Surrogate-model predictions

monoclinic ZrO2 [P21/c], As at a site normally held by O next to Se occupying one O site
functional: ML-predicted HSE06
energy released by the reaction As_O(+5) + Se_O(0) → As_O–Se_O(+5): 1.25 eV

silicon, nearest-neighbor pair of a Cu interstitial and a Cl atom at an interstitial site
functional: estimated HSE06
remark: shallow levels aren't counted
ε(+2/+1) above the valence band maximum: 0.47 eV

wurtzite BeO, substitutional Ga on the Be site directly beside Li at a site normally held by Be
functional: ML-estimated HSE06
binding energy (positive if they attract) (Fermi level at the conduction band's bottom): -1.7 eV

sapphire (Al2O3), Mn atom occupying an Al site paired with substitutional W on the Al sublattice
functional: ML-predicted HSE06
remark: shallow levels aren't counted
+3/+2 charge-state transition energy above the VBM: 1.96 eV

Si2N2O [Cmc21], nearest-neighbor pair of a vacancy on the nitrogen site and lanthanum substituting for silicon
functional: ML-HSE06
remark: shallow levels aren't counted
transition level above valence band (-1/-2): 4.91 eV

wurtzite GaN, V_N defect directly beside Hf substituting for Ga
functional: ML-estimated HSE06
binding energy associated with Hf_Ga(+1) + v_N(0) → Hf_Ga–v_N(+1): 0.38 eV

wurtzite AlN [P63mc], Ga_Al-Nb_Al pair
functional: estimated HSE06
remark: shallow levels aren't counted
transition level above valence band (+2/+1): 3.01 eV

polar orthorhombic HfO2, diffusing Se interstitials in the 0 charge state
functional: estimated r2SCAN
migration enthalpy: 1.08 eV

Hf0.5Zr0.5O2 in hafnia's polar orthorhombic form, with Hf and Zr in alternate (001) planes, Hf_O-Zn_Zr pair
functional: ML-estimated HSE06
binding energy with pair and constituents neutral: 7.84 eV

quartz (SiO2) [P3221], vacancy left by a missing Si atom with the Nb_Si substitutional defect as its nearest neighbour
functional: ML-HSE06
remark: shallow levels aren't counted
transition level above valence band (-1/-2): 5.33 eV

quartz-type GeO2, B interstitial, q = -1
functional: estimated r2SCAN
rate-limiting migration barrier: 2.12 eV

rock-salt TaC, Br substituting C and migrating via a C vacancy
functional: estimated r2SCAN
energy barrier for diffusion (excluding formation): 3.59 eV

BN [F-43m], Ca_B substitutional defect and Si occupying one N site on neighbouring sites
functional: surrogate HSE06
charge-neutral pair binding energy: 2.46 eV

β-Ga2O3, C_O-V_Ga complex
functional: estimated HSE06
binding energy (positive if they attract) (C_O(+4) + v_Ga(-1) → C_O–v_Ga(+3)): 6.89 eV

SiC, Mo on interstitial sites in the +3 charge state, 3C
functional: ML-predicted r2SCAN
migration barrier: 2.56 eV

hafnon (HfSiO4), Zn substituting for Si as a nearest neighbour of Ga at a site normally held by O
functional: ML-estimated HSE06
association energy for Ga_O(+5) + Zn_Si(-2) → Ga_O–Zn_Si(+3): 4.52 eV

germanium, nearest-neighbor pair of interstitial Li and F replacing a Ge atom
functional: ML-predicted HSE06
binding energy (Fermi level at mid-gap): 0.88 eV

rock-salt MgO, substitutional Sb on the Mg site and a vacancy left by a missing Mg atom side by side
functional: ML-estimated HSE06
remark: shallow levels aren't counted
thermodynamic +2/+1 level above the valence band: 0.17 eV

InGaZnO4 [P2/m], Co_i defect in the first coordination shell of one As atom in place of a host Zn atom, an ordered alloy
functional: surrogate HSE06
binding energy for E_F pinned at the conduction band's bottom: 0.02 eV

bixbyite In2O3 [Ia-3], Sn on In's site next to interstitial Co
functional: ML-estimated HSE06
fixed-charge binding energy (q = +2): -0.43 eV

ZnS [F-43m], +1 state of the Bi interstitial, zinc-blende
functional: surrogate r2SCAN
migration enthalpy: 0.82 eV

In0.5Ga0.5As, with In and Ga in alternate (001) planes (the real alloy is mostly random), substitutional Nb on the In site adjacent to a single N atom replacing As
functional: ML-HSE06
binding energy (positive if they attract) (Fermi level at the conduction band's bottom): 0.31 eV

zinc-blende GaP, complex of F replacing a P atom and a Sc atom occupying a Ga site
functional: ML-estimated HSE06
binding energy (positive if they attract) (Fermi level at mid-gap): 0.84 eV

cuprite Cu2O, Si_Cu-Mn_i complex
functional: ML-predicted HSE06
energy released by the reaction Si_Cu(+1) + Mn_i(+1) → Si_Cu–Mn_i(+2): 0.18 eV